Estimates, from a fitted model

Columns: ML-estimated highest Γ-point phonon frequency [cm⁻¹]; ML-estimated mean atomic volume [Å^3]; ML-estimated Debye temperature [K]
ordered SnTe0.25Se0.75 119, 29, 195
InKCs2Cl6 308, 32, 172
BaIr0.9Hf0.1O3 676, 14.1, 304
SrGa2P2 342, 22, 360
W2FeRbO8 1010, 17.2, 256
Tl2SbHO5 1832, 14.7, 210
Zn2Sm2SiO7 909, 12.5, 444
Sm2OBr4 391, 26, 178